formula	space group	functional	remark	estimated band gap [eV]
PdCdS$_{2}$	#98	ML-DFT-HSE06	-	1.44
Al$_{4}$Bi$_{3}$PSe$_{9}$	#11	ML-DFT-HSE06	-	1.67
B$_{24}$TiGe$_{5}$O$_{48}$	#10	ML-GW (G0W0@r2SCAN)	-	6.26
TlBa$_{11}$Se$_{3}$OsH$_{24}$O$_{3}$F	#6	ML-DFT-HSE06	-	2.81
Po$_{5}$Te$_{8}$	#12	ML-DFT-HSE06	-	0.14
Eu$_{3}$BaNb$_{2}$O$_{9}$	#12	ML-DFT-HSE06	-	0.47
Pr3DyO6	R-3	ML-DFT-HSE06	4f levels left out	5.46
SrCaAlTaO$_{6}$	#2	ML-DFT-HSE06	-	5.73
Ca$_{2}$AlY$_{2}$O$_{7}$	#111	ML-DFT-HSE06	-	0.09
La$_{2}$PdGa$_{8}$	#123	ML-DFT-HSE06	-	0.00
RaZnO$_{2}$	#152	an ML model of an optimally tuned hybrid with spin-orbit coupling	-	4.28
I$_{2}$LiGaTe$_{4}$	#194	ML-DFT-HSE06	-	0.86
YCuMgSe$_{3}$	#63	ML-DFT-HSE06	-	1.86
Tl$_{16}$In$_{8}$Ge$_{2}$Au$_{18}$Se$_{31}$	#157	ML-DFT-HSE06	-	1.16
FeBaCrO$_{4}$	#15	ML-DFT-HSE06	-	3.14
Fe$_{3}$Co$_{2}$Ge	#164	ML-DFT-HSE06	-	0.00
Ca$_{3}$Co$_{2}$Te$_{2}$O$_{12}$	#1	ML-DFT-HSE06	-	2.89
Rb3IrH6	Fm-3m	ML-DFT-HSE06	-	4.39
Sr$_{2}$CuO$_{2}$Br$_{2}$	#139	ML-DFT-HSE06	-	2.61
FeInIrS5	Cc	ML-G0W0 with spin-orbit coupling	-	0.92
Li$_{3}$V$_{4}$O$_{12}$	#2	ML-DFT-HSE06	-	2.30
wayneburnhamite (Ca$_{2}$Pb$_{3}$Si$_{3}$O$_{11}$)	-	ML-DFT-HSE06	-	4.27
Cs2ZrBr4Cl2	C2/m	ML-DFT-HSE06	-	3.92
Rb$_{2}$Ti$_{4}$O$_{9}$	#107	ML-DFT-HSE06	-	4.49
Ba2CsZn2P4	#12	ML-DFT-HSE06	-	0.00
Al2H6B3C3As5O20	Cc	ML-DFT-HSE06	-	5.36
NZP-type CaZr$_{4}$(PO$_{4}$)$_{6}$	-	ML-DFT-HSE06	-	6.43
Ca8Bi12O25(O2)	R3m	ML-GW (G0W0@r2SCAN)	-	2.22
UMn$_{2}$Se$_{6}$	#162	ML-DFT-HSE06	-	0.00
C$_{19}$H$_{16}$Ti$_{2}$OS	#1	ML-DFT-HSE06	-	2.89
Ag$_{2}$Zr$_{3}$PoO$_{6}$	#189	ML-DFT-HSE06	-	0.14
C$_{6}$H$_{8}$N$_{10}$S$_{2}$Zn	#2	ML-DFT-HSE06	-	4.61